Surrogate-model predictions

## h-BN, P–Cl defect pair (PB–ClN)
surrogate HSE06 results
remark: shallow levels aren't counted
(2+/+) CTL above the VBM: 2.13 eV

## Si, Fe–Pt defect pair (Fe_i–Pt_Si)
estimated HSE06 results
binding energy for Pt_Si⁻ + Fe_i⁰ ⇌ (Pt_Si-Fe_i)⁻ (positive = bound): 0.91 eV

## GaAs, vacancy–Sr defect pair (VGa–SrGa)
ML-predicted HSE06 results
binding energy for Sr_Ga⁻ + V_Ga²⁻ ⇌ (Sr_Ga-V_Ga)³⁻ (positive = bound): 0.22 eV

## diamond-cubic C, La hopping between interstitial positions, 1+ charge state
estimated HSE06 results
migration barrier: 3.68 eV

## 2H-WSe2 (P63/mmc), Cl on Se's site next to interstitial Be
ML-estimated HSE06 results
binding energy for Cl_Se⁰ + Be_i⁰ ⇌ (Cl_Se-Be_i)⁰ (positive = bound): 0.53 eV

## α-quartz SiO2, Nb–Ge defect pair (NbSi–GeSi)
ML-estimated HSE06 results
remark: shallow levels aren't counted
(−/2−) CTL above the VBM: 7.68 eV

## HfZrO4 (Pc), W on Zr's site next to Zn on Zr's site, an ordered alloy
estimated HSE06 results
binding energy for W_Zr⁺ + Zn_Zr²⁻ ⇌ (W_Zr-Zn_Zr)⁻ (positive = bound): 0.58 eV

## cubic Sc2O3, O–Hf defect pair (OSc–HfSc)
surrogate HSE06 results
binding energy for Fermi level at the conduction band minimum (positive = bound): 0.91 eV

## zinc-blende SiGe, N–Cu defect pair (N_i–Cu_i), an ordered alloy
ML-HSE06 results
binding energy for Cu_i⁺ + N_i⁰ ⇌ (Cu_i-N_i)⁺ (positive = bound): 0.58 eV

## tetragonal SnO, S–K defect pair (SO–KSn)
estimated HSE06 results
binding energy for K_Sn⁻ + S_O⁰ + 2 h⁺ ⇌ (K_Sn-S_O)⁺ (positive = bound): 0.61 eV

## monoclinic ZrO2 (#14), Ni–Sr defect pair (Ni_i–Sr_Zr)
surrogate HSE06 results
remark: shallow levels aren't counted
(+/0) CTL above the VBM: 1.22 eV

## AlN, I–Hf defect pair (IN–HfAl)
estimated HSE06 results
remark: shallow levels aren't counted
(3+/2+) CTL above the VBM: 3.28 eV

## monoclinic HfO2 (#14), W–Te defect pair (WHf–TeO)
ML-estimated HSE06 results
binding energy for Fermi level at the conduction band minimum (positive = bound): 1.41 eV

## tetragonal TiSrO3, Fe–As defect pair (FeTi–AsTi)
surrogate HSE06 results
binding energy for As_Ti⁻ + Fe_Ti²⁻ ⇌ (As_Ti-Fe_Ti)³⁻ (positive = bound): -0.07 eV

## cubic Y2O3 (#206), Mn–H defect pair (Mn_i–H_i)
ML-estimated HSE06 results
remark: shallow levels aren't counted
(4+/3+) CTL below the CBM: 4.31 eV

## bulk 2H-WS2, Ta hopping between interstitial positions, neutral charge state
ML-estimated r2SCAN results
migration barrier: 1.66 eV

## β-Si3N4, Ta hopping between interstitial positions, neutral charge state
ML-estimated r2SCAN results
migration barrier: 1.12 eV

## GaP, Sb–In defect pair (SbGa–InGa)
ML-predicted HSE06 results
remark: shallow levels aren't counted
(2+/0) CTL above the VBM: 1.27 eV

## ZnSe, Cu–Y defect pair (Cu_i–Y_Zn)
ML-estimated HSE06 results
binding energy for Y_Zn⁺ + Cu_i⁻ ⇌ (Y_Zn-Cu_i)⁰ (positive = bound): 0.72 eV

## wurtzite BeO, Br hopping between interstitial positions, 1+ charge state
surrogate r2SCAN results
migration barrier: 1.89 eV

## MgO, Mn–Nb defect pair (Mn_i–Nb_Mg)
ML-HSE06 results
remark: shallow levels aren't counted
(0/−) CTL above the VBM: 6.06 eV

## beta-Ga2O3, P–F defect pair (PGa–FO)
surrogate HSE06 results
binding energy for F_O⁺ + P_Ga⁰ ⇌ (F_O-P_Ga)⁺ (positive = bound): 0.55 eV

## θ-Al2O3 (C2/m), As on O's site next to Li on Al's site
ML-estimated HSE06 results
binding energy for As_O³⁺ + Li_Al⁰ ⇌ (As_O-Li_Al)³⁺ (positive = bound): 5.68 eV

## ZnTe, C hopping between interstitial positions, 1- charge state
ML-estimated HSE06 results
migration barrier: 0.79 eV